Within ML-r2SCAN, Zr3Zn on amorphous ZrO2 (remark: a learned potential made the glass) is found to have a unrelaxed work of separation of 3.79 J/m².

a film of crystalline W3HfN4 on amorphous alumina, interfacial oxygen 4.5 nm⁻² was studied in ML-r2SCAN (remark: a learned potential made the glass), where its unrelaxed work of separation equals 3.80 J/m².